Machine-learning estimates, not calculations

formula  method  remark  work of separation W_sep [J m⁻²]
Sr(001) on PtSi(210) (MnP structure)  ML-estimated r2SCAN+rVV10  this method has passed no lab check, and failed one on pairs that react  2.2
P-43m Cu3VS4(100) on F-43m ZnS(100)  ML-estimated r2SCAN+rVV10  -  0.9
Cu3Au(100) [Pm-3m]/Ag2BaSnSe4(001) [I222]  ML-estimated r2SCAN+rVV10  this method failed a lab check: work of separation  1.6
ScRh3(111) [Pm-3m]/Ti3Al(0001) [P6_3/mmc]  ML-estimated r2SCAN+rVV10  -  5.4
Si2N2O(100) [Cmc2_1]/SrMg2Bi2(0001) [P-3m1]  ML-estimated r2SCAN+rVV10  -  1.8
ScPt3(100) [Pm-3m]/Pt2Si(100) [I4/mmm]  ML-estimated r2SCAN+rVV10  -  3.7
NdSe(100) [Fm-3m]/Lu2Si2O7(110) [C2/m]  ML-estimated r2SCAN+rVV10  this method failed a lab check: work of separation  0.9
P4/nmm ThOTe(001) on P-4m2 AlInP2(100) [zincblende (110)]  ML-estimated r2SCAN+rVV10  -  0.3